Surrogate-model predictions

Compound & Functional & Remark & Work of separation [J/m²] \\
\hline
I4/mcm Cr5B3(112) on R-3m KLaO2(0001) & estimated r2SCAN+rVV10 & this method failed a lab check: work of separation & 0.9 \\